Estimates from a network trained on simulations for materials that may not exist (not first-principles results):

ML-DFT (r2SCAN) predicts that rhombohedral AgRhO2 in R-3m has a clamped-ion dielectric permittivity ε(∞) of 10.
ML-r2SCAN+rVV10 gives tetragonal Ce9Hf2Sb9Au12 in I41/amd a formation energy per atom of -0.9 eV/atom.
ML-DFT (r2SCAN) gives iridium containing dissolved nitrogen at 550 kelvin a grain boundary segregation free energy of -1.2 eV.
ML-DFT (r2SCAN) gives amorphous SiO2/HfO2 with a mixed-oxide dipole layer (75% Ce, 25% Ti) (remark: a learned potential made the glass; this method failed a lab check; the HfO2 is largely crystalline) a shift in threshold voltage of -0.45 V.
ML-r2SCAN+rVV10 with HSE06 band edges predicts that Ga vacancy in Cu2GaAlSe2S2 in C2 (remark: further charges may be stable) has a charge-state transition level (-1/0) referenced to the VBM of 0.3 eV.
ML-r2SCAN+rVV10 with HSE06 band edges gives Se_Np in rhombohedral Rb6Np3Pa6GeSe19S in R-3 (remark: further charges may be stable) a charge-state transition level (0/+1) referenced to the VBM of 0.3 eV.
ML-r2SCAN+rVV10 gives trigonal LaIn5Bi2Sb2 in P-3m1 a plasma energy ħω_p of 2.9 eV.
ML-DFT (r2SCAN) gives hexagonal Se6Ge2S in P-62m a plasma energy ħω_p of 1.9 eV.
ML-r2SCAN with hybrid band edges gives amorphous Ti0.6Nb0.4O2.2 on 4H-SiC (remark: a learned potential made the glass; this method failed a lab check) an electron injection barrier of -0.3 eV.
ML-r2SCAN+U and HSE06 predicts that CaCu8Hg3F24 in P212121 has a clamped-ion dielectric permittivity ε(∞) of 2.6.
ML-r2SCAN+rVV10 predicts that monoclinic SbPb11I3F22 in P21 has a predicted bandgap energy of 3.2 eV.
an ML model of a dielectric-dependent hybrid with spin–orbit coupling predicts that β-Al1.5In0.25Ga0.25O3/β-AlGaO3 on β-Al1.5In0.25Ga0.25O3(001) (remark: this method failed a lab check) has an electron barrier from the first layer into the second layer of 0.1 eV.
ML-r2SCAN+rVV10 gives triclinic H18C14BrN8ClO4 in P-1 a compression modulus of 14 GPa.
ML-DFT (r2SCAN) predicts that the (010) surface of YPb2Sn in Cmcm has a workfunction of 4.0 eV.
ML-r2SCAN+U gives CaNdCTaO6 in P-1 a compression modulus of 111 GPa.
ML-DFT (r2SCAN) gives the (010) face of monoclinic LaYBi2Se6 in P21/c an ionization energy of 5.6 eV.
ML-hybrid DFT (HSE06) gives the (31-1) face of monoclinic HgCrTeO6 in C2/c (from the bulk band edges) an ionization energy of 7.8 eV.
ML-r2SCAN+rVV10 gives amorphous 58.8Y2O3–31.9ZrO2–9.2Ta2O5 (mol%) (remark: a learned potential made the glass) a gravimetric density of 5.7 g/cm^3.
ML-hybrid DFT (HSE06) gives tetragonal CaDy2S4 in I-42d an ε_s of 20.
ML-DFT (r2SCAN) predicts that cubic Ti3C in Pm-3n has a shear elastic modulus of 62 GPa.
ML-DFT (r2SCAN) predicts that the (0001) face of hexagonal Pt3Au in P63/mmc has a surface formation energy of 1.4 J m-2.
ML-r2SCAN+rVV10 predicts that hexagonal GeSeO in P63mc has a shear elastic modulus of 24 GPa.
ML-DFT (r2SCAN) gives tetragonal LaMgPd2 in P4/mmm a predicted bandgap energy of 0.0 eV.
ML-DFT (r2SCAN) gives monoclinic K2ThGe2O6 in C2/m a hole effective mass of 1.3 mₑ.